Approximate values from a learned model.

* amorphous As64Si36 oxide: ML-r2SCAN (remark: a learned potential made the glass) static relative permittivity ε_r 6.23
* a-(ZrO2)0.769(Al2O3)0.183(SiO2)0.047: ML-r2SCAN (remark: a learned potential made the glass) static relative permittivity ε_r 18.3
* amorphous Ge78Si22 oxynitride with 22% N: ML-r2SCAN (remark: a learned potential made the glass) static relative permittivity ε_r 6.96
* a-Fe38C55H7 (mass density 2.823 g cm⁻³): ML-r2SCAN (remark: a learned potential made the glass) static relative permittivity ε_r 14.6
* a-Sb56P9Te28S7: ML-r2SCAN (remark: a learned potential made the glass) static relative permittivity ε_r 41.8
* amorphous Ni35Lu65 at 2.775 g/cm³: ML-r2SCAN (remark: a learned potential made the glass) static relative permittivity ε_r 16.4
* a-W31Te40Se29: ML-r2SCAN (remark: a learned potential made the glass) static relative permittivity ε_r 16.3
* a-(HfO2)0.436(In2O3)0.192(CaO)0.282(Ga2O3)0.09: ML-r2SCAN (remark: a learned potential made the glass) static relative permittivity ε_r 15.8
* a-(Ga2O3)0.282(ZnO)0.436(SnO2)0.282: ML-r2SCAN (remark: a learned potential made the glass) static relative permittivity ε_r 13.0
* amorphous Zn51S38Sn11 oxide: ML-r2SCAN (remark: a learned potential made the glass) static relative permittivity ε_r 9.1
* a-Si0.53Ba0.47O0.718N0.541: ML-r2SCAN (remark: a learned potential made the glass) static relative permittivity ε_r 12.8
* a-Ge20Sb34S46: ML-r2SCAN (remark: a learned potential made the glass) static relative permittivity ε_r 19.4
* amorphous Sb14Si15Ag8Se63: ML-r2SCAN (remark: a learned potential made the glass) static relative permittivity ε_r 13.8
* a-(Ta2O5)0.727(La2O3)0.091(SiO2)0.182: ML-r2SCAN (remark: a learned potential made the glass) static relative permittivity ε_r 17.0
* a-Mg29Ge9Se62: ML-r2SCAN (remark: a learned potential made the glass) static relative permittivity ε_r 10.8
* a-Si0.61B0.29Hf0.1O0.76N0.73: ML-r2SCAN (remark: a learned potential made the glass) static relative permittivity ε_r 6.70
* a-Hf13Nb6Te81: ML-r2SCAN (remark: a learned potential made the glass) static relative permittivity ε_r 28.6
* a-(In2O3)0.242(SnO2)0.435(ZnO)0.323: ML-r2SCAN (remark: a learned potential made the glass) static relative permittivity ε_r 15.4
* amorphous Hf87Ge13 oxide: ML-r2SCAN (remark: a learned potential made the glass) static relative permittivity ε_r 17.4
* amorphous Hf47Nb33Y11Ga9 oxynitride with 35% N: ML-r2SCAN (remark: a learned potential made the glass) static relative permittivity ε_r 24.1
* a-(SiO2)0.39(ZnO)0.38(WO3)0.23: ML-r2SCAN (remark: a learned potential made the glass) static relative permittivity ε_r 7.7
* a-Ge29Te42Se7S22: ML-r2SCAN (remark: a learned potential made the glass) static relative permittivity ε_r 15.7
* amorphous Si64Co23Fe10Sn3 oxide: ML-r2SCAN (remark: a learned potential made the glass) static relative permittivity ε_r 5.59
* amorphous B82Sr18 oxide: ML-r2SCAN (remark: a learned potential made the glass) static relative permittivity ε_r 5.94